Formula  Symmetry  Method  Absorption of a small sphere in water (400 to 700 nm) [μm²/μm³]
Au3BiCa4Mo8PdRh7  P-4m2, no. 115  ML-DFT (r2SCAN)  10.5
Nb3Ni2Sn  Fd-3m  ML-DFT (r2SCAN)  11.1
Ta7Ti12GeAu7N11  Pm  ML-DFT (r2SCAN)  15.9
Ca3La14Mg2O20Sc21  R3m, no. 160  ML-DFT (r2SCAN)  30.9
ZrZn2Tl  P4/mmm  ML-DFT (r2SCAN)  11.9
Ag4Ga3InTi2  P-4m2, no. 115  ML-DFT (r2SCAN)  14.4
Zn2CrAuGe  P4/mmm  ML-DFT (r2SCAN)  12.1
Al6Cu2LaSc2Tc  P3m1, no. 156  ML-DFT (r2SCAN)  14.1